Predictions of a model fitted to DFT for real and hypothetical materials (not calculations):

[ML-r²SCAN] Bi2PrO4Br in P4/mmm: maximum IR mode intensity = 4903 km/mol